compound & symmetry & method & plasma frequency [eV] \\
\hline
Y2Cu3AuSb4 & P-4m2 & ML-r²SCAN+rVV10 & 4.52 \\
CaSi & Pnma & ML-r²SCAN & 2.33 \\
Sc₃NiAg & Fmmm & ML-r²SCAN & 2.54 \\
Sc₃Pd₃Cu & C2/m & ML-r²SCAN & 3.33 \\
Ti7Rh6 & R-3m & ML-r²SCAN & 2.47 \\
La₂YTbP₄ & P2/m & ML-r²SCAN & 0.94 \\
Zr₂Rh₃Cu₃ & Pmmm & ML-r²SCAN & 3.22 \\
Ba₂NiCu & R3m & ML-r²SCAN & 2.85 \\